Pb4AlTa3O13 (R3m) was studied in ML-r²SCAN shifted to the HSE06 gap, where its refractive index at 589 nm (across c) equals 2.41. Within ML-r2SCAN meta-GGA, Hf$_{3}$MgMnN$_{5}$ (R3m, no. 160) is found to have a density of 10.1 g/cm³. Within ML-r2SCAN meta-GGA, Na2MgTe2 (Cmc21) (at 300 K) is found to have a median lifetime (heat carriers) of 8.9 ps. Within ML-r2SCAN meta-GGA, a neutral vacancy on the boron sublattice (VB) in Mo$_{2}$NdB$_{6}$ (Immm, no. 71) (boron-rich environment) is found to have a unrelaxed formation energy of 1.68 eV.